Estimates, from a fitted model

entry: As10 B5 Ca8 I1 | ML-estimated highest optical mode frequency | 947 cm-1
entry: As4 Co3 H18 Li4 O24 | ML-estimated highest optical mode frequency | 2717 cm-1
entry: HfCoGe2 | ML-estimated highest optical mode frequency | 321 cm-1
entry: Lu2 Se3 | ML-estimated highest optical mode frequency | 187 cm-1
entry: HfP | ML-estimated highest optical mode frequency | 376 cm-1